Properties predicted by machine learning for known or invented materials (not simulated directly).

When Pm-3m BaMoO3(111) on P-6m2 MoP(10-10) is calculated with ML-r2SCAN+rVV10 (remark: this method failed a lab check), the work of separation per unit area is 3.06 J m⁻².
We ran ML-r2SCAN+rVV10 on MgO(100)/NbTe<sub>4</sub>(110), fit 2 (remark: this method failed a lab check) and found that its work of separation per unit area is 0.32 J m⁻².
When Ta<sub>2</sub>C(01-11)/cubic CdSe(110) is calculated with ML-r2SCAN+rVV10 (remark: this method failed a lab check), the work of separation per unit area is 1.55 J m⁻².
When TaAs(001)/Sr<sub>3</sub>GeO(100) is calculated with ML-r2SCAN+rVV10 (remark: this method failed a lab check), the work of separation per unit area is 1.62 J m⁻².
We ran ML-r2SCAN+rVV10 on P41212 TeO2(101) on Amm2 BaTiO3(100) (remark: this method failed a lab check) and found that its work of separation per unit area is 1.08 J m⁻².
When Pd<sub>5</sub>B<sub>2</sub>(11-1)/Ba<sub>2</sub>Nb<sub>5</sub>O<sub>9</sub>(001) is calculated with ML-r2SCAN+rVV10 (remark: this method failed a lab check), the work of separation per unit area is 1.66 J m⁻².
When CaAl<sub>4</sub>O<sub>7</sub>(100)/FeP<sub>2</sub>(010) is calculated with ML-r2SCAN+rVV10 (remark: this method failed a lab check), the work of separation per unit area is 0.57 J m⁻².
When CaSnF<sub>6</sub>(01-12)/InGaN<sub>2</sub>(010) [wurtzite (10-10)] is calculated with ML-r2SCAN+rVV10 (remark: this method failed a lab check), the work of separation per unit area is 1.00 J m⁻².
We ran ML-r2SCAN+rVV10 on I41md TaAs(103) on C2/m Al2O3(100), fit 2 (remark: this method failed a lab check) and found that its work of separation per unit area is 0.36 J m⁻².
We ran ML-r2SCAN+rVV10 on TiAl(101)/YScP<sub>2</sub>(010) [Pmc2<sub>1</sub>] [wurtzite (10-10)] (remark: this method failed a lab check) and found that its work of separation per unit area is 2.07 J m⁻².
We ran ML-r2SCAN+rVV10 on TmIn<sub>3</sub>(100)/LiO(0001) (remark: this method failed a lab check) and found that its work of separation per unit area is 5.21 J m⁻².
When YRh<sub>2</sub>(100)/LiZnN(100) is calculated with ML-r2SCAN+rVV10 (remark: this method failed a lab check), the work of separation per unit area is 3.09 J m⁻².
We ran ML-r2SCAN+rVV10 on BaPd(010)/CdZnTe<sub>2</sub>(112) [zincblende (110)] (remark: this method failed a lab check) and found that its work of separation per unit area is 0.91 J m⁻².
When Cmcm NbB(001) on Pm-3m AuZn(100) is calculated with ML-r2SCAN+rVV10 (remark: this method failed a lab check), the work of separation per unit area is 3.39 J m⁻².
We ran ML-r2SCAN+rVV10 on LuIr<sub>2</sub>(110)/Ta<sub>2</sub>C(0001) (remark: this method failed a lab check) and found that its work of separation per unit area is 5.52 J m⁻².
We ran ML-r2SCAN+rVV10 on F-43m LiAlGe(110) on P63mc BeO(10-10) (remark: this method failed a lab check) and found that its work of separation per unit area is 0.67 J m⁻².
We ran ML-r2SCAN+rVV10 on VB<sub>2</sub>(10-12)/Ni(100) (remark: this method failed a lab check) and found that its work of separation per unit area is 4.68 J m⁻².
We ran ML-r2SCAN+rVV10 on R-3m Ba2PCl(0001) on F-43m CdTe(110) (remark: this method failed a lab check) and found that its work of separation per unit area is 0.40 J m⁻².
When Pm-3m YbHg(110) on Fm-3m LaSe(100) is calculated with ML-r2SCAN+rVV10 (remark: this method failed a lab check), the work of separation per unit area is 1.19 J m⁻².
When Co<sub>2</sub>MnSi(110)/AlN(11-20) is calculated with ML-r2SCAN+rVV10 (remark: this method failed a lab check), the work of separation per unit area is 1.99 J m⁻².
We ran ML-r2SCAN+rVV10 on ZrSi(010)/YOF(0001) (remark: this method failed a lab check) and found that its work of separation per unit area is 0.49 J m⁻².
When F-43m ZnS(110) on I41/a CaWO4(001), fit 2 is calculated with ML-r2SCAN+rVV10 (remark: this method failed a lab check), the work of separation per unit area is 0.45 J m⁻².
When InAs(110)/MgGeN<sub>2</sub>(100) is calculated with ML-r2SCAN+rVV10 (remark: this method failed a lab check), the work of separation per unit area is 1.10 J m⁻².
We ran ML-r2SCAN+rVV10 on MgAs<sub>4</sub>(100)/NdGaO<sub>3</sub>(001) (remark: this method failed a lab check) and found that its work of separation per unit area is 0.88 J m⁻².